According to ML-DFT-PBEsol, La3GdO (space group Pm-3m) has a resistivity ρ at 300 K of 43.9 μΩ-cm.
According to ML-DFT-r2SCAN, La₆CoIn₂N (space group P1̄) has a resistivity ρ at 300 K of 176 μΩ-cm.